Surrogate-model predictions

Compound	Functional	Work per unit area to separate the interface into two free surfaces [J m⁻²]
R3m Sb2TeSe2(0001) on P63mc InN(0001)A	ML-r2SCAN+rVV10	0.78